Predictions of a model fitted to DFT for materials that may not exist (not first-principles results).

Calculations on Ta3Zn (Fm-3m) with ML-r2SCAN yield a modulus of elasticity in shear of 49 GPa.
Calculations on Ac2Ir2O7 (Fd-3m) with ML-LDA yield a K0 of 205 GPa.